| crystal | space group | case | functional | result |
|---|---|---|---|---|
| BaZnTe2O7 | Ama2 | neutral Te vacancy defect, Te-rich | ML-r²SCAN | unrelaxed defect formation energy 8.8 eV |
| Al2AsSb | I-42d | - | ML-r2SCAN+rVV10 and r2SCAN | max. shear d coefficient 1.58 pC/N |
| BaAl3(BO3)4 | R32 | - | ML-r²SCAN | ρ 3.87 g/cc |
| YSc2GaC | P4/mmm | - | ML-r²SCAN | bulk-to-shear modulus ratio 1.172 |
| Y6ScGa5 | Cmmm | - | ML-r²SCAN | wavelength at the reflectance minimum 464 nm |
| KBa6SrSn4O18 | P-3m1 | - | ML-r²SCAN | ρ 6.01 g/cc |
| Sr2AgInP2 | P-6m2 | - | ML-r²SCAN | real relative permittivity (n² − k²) at 633 nm 14.1 |
| Th3Al2Ge4 | C2/m | - | ML-r²SCAN | elastic tensor component C44 49.3 GPa |